- amorphous Zr93Te7 oxide: ML-r²SCAN+rVV10 (remark: a learned potential made the glass) density 5.5 g/cm^3
- amorphous SiO2/HfO2 with an oxide layer of 75% Al and 25% U: ML-r²SCAN (remark: a learned potential made the glass; this method failed a lab check; the HfO2 is largely crystalline) V$_t$ shift 0.09 V
- BaSnO$_3$/KTa$_{0.5}$Sb$_{0.5}$O$_3$ interface, strained to SrTiO$_3$ (001): an ML model of a dielectric-dependent hybrid + spin-orbit coupling (remark: this method failed a lab check) valence-band offset (BaSnO$_3$ minus KTa$_{0.5}$Sb$_{0.5}$O$_3$) 0.1 eV
- YNbC$_2$ (Pnma), Nb vacancy migration, path: the easiest: ML-r²SCAN on a learned potential's paths diffusion barrier 2.9 eV
- Ti$_5$ZnIn$_2$ (Cmce): ML-r²SCAN ΔE$_f$ -0.2 eV/atom
- monoclinic MgGeO$_3$(010)/anti-K2NiF4-type Ca$_4$P$_2$O(110) heterojunction: ML-r²SCAN+rVV10 with HSE06 band edges valence-band offset (MgGeO$_3$ minus Ca$_4$P$_2$O) -4.2 eV
- ScSb$_2$ (P4/ncc), neutral Sc vacancy defect, scandium-rich environment: ML-r²SCAN ΔE$_f$ 3.5 eV
- Ti$_9$Cr$_{10}$Bi$_{18}$Se$_{35}$ (Pmma): ML-r²SCAN, from the Fermi surface average unscreened plasma frequency 1.5 eV